Ca3SiO (100) with a LaRh (001) overlayer by ML-r²SCAN+rVV10 with HSE06 band edges (remark: this method failed a lab check) → electron barrier 0.6 eV
2L-Nb3TeI7 by ML-r²SCAN+rVV10 (remark: this method failed a lab check) → work of separation 0.26 J/m²
C11H5F4NO in P-1 by ML-r²SCAN+rVV10 → hole mass 7 m_e
GeHfIr2LaNa2Si in P-4m2 by ML-HSE06 hybrid DFT → estimated band gap 0.0 eV
BeSb3TeI6Cl3 in P21 by ML-r2SCAN meta-GGA → static dielectric constant 16
gallium (010)/single-layer palladium disulfide junction by ML-r²SCAN+rVV10 → unrelaxed work of separation 1.3 J/m²
calcium hydride (100)/barium stannate (100) heterostructure, fit 2 by ML-r²SCAN+rVV10 with HSE06 band edges → valence offset (film less substrate) 1.6 eV
bilayer Sb2HS2 by ML-r²SCAN+rVV10 (remark: this method failed a lab check) → work of separation 0.33 J/m²
calcium chromate in Pnna by ML-r2SCAN meta-GGA → static dielectric constant 9
La2O10SW2 in C2/c, Co in an interstitial position (Co_i), at the chemical potential limit most favorable to the defect by ML-r²SCAN with HSE06 band edges (remark: further charges may be stable) → formation energy with Fermi level in mid gap 2.2 eV
Cr2O9Sb2Sr in I4/mmm by ML-G0W0 with spin-orbit coupling → estimated band gap 3.1 eV
germanium disulfide in I-42d, substitutional As on the Ge site (As_Ge) by ML-DD-RSH-CAM (remark: further charges may be stable) → transition level above valence band (+1/0) 2.3 eV